Machine-learning estimates for possibly hypothetical materials (not simulated directly).

Crystal & Space group & Functional & Predicted band gap [eV] \\
\hline
Cs2TiP2 & Ibam & ML-HSE06 & 1.04 \\
monoclinic Cr$_3$Cu$_2$RbTe$_6$ & C2/m & ML-HSE06 & 0.00 \\
Zn3Fe2(TeO3)6 & P21/c & ML-HSE06 & 3.51 \\
Y4Hf3CdN5 & P-1 & ML-HSE06 & 0.00 \\
rhombohedral MgY$_5$Cs$_3$Te$_{10}$ & R3 & ML-HSE06 & 1.92 \\
orthorhombic Pd$_2$BaO$_3$ & Cmmm & ML-HSE06 & 1.78 \\
LaRhSe3 & Pnma & ML-DD-RSH-CAM with spin-orbit coupling & 0.72 \\
CaPuBr4 & C2/m & ML-HSE06 & 0.78 \\
Rb2Tl2GeO4 & P21/m & ML-HSE06 & 2.87 \\
orthorhombic Al$_2$MgGeP$_4$ & Pmn2$_1$ & ML-GW (G₀W₀@HSE06) & 2.71 \\
monoclinic HgBi$_2$S$_4$ & C2/m & ML-DD-r²SCANH with spin-orbit coupling & 1.68 \\
tetragonal VRuO$_5$ & P4/n & ML-HSE06 & 1.56 \\